Estimates, from a fitted model

# ML-estimated band-gap energy [eV]; ML-estimated thermal conductivity k [W m⁻¹ K⁻¹]; ML-estimated Young modulus [GPa]; ML-estimated Debye θ [K]
Ga1.3HgIn0.7Se4 is 1.81 1.01 49.6 192
Te1.97InAg0.5Cu0.45Se0.03 is 0.90 1.52 44.3 174
Si$_{0.19}$TePb$_{0.81}$ is 0.50 0.93 49.8 160
Ag$_4$In$_3$S$_8$Y is 1.97 0.57 50 218
Rb$_{0.6}$Cs$_{2.4}$ZnH$_5$ is 4.23 1.04 21.5 171
LuBr$_3$ (lutetium bromide) is 5.25 1.48 24.0 136
Si$_{0.2}$P$_{1.8}$Ir is 0.96 15.5 286 472
K$_2$CaFeO$_3$ is 2.66 2.16 68 358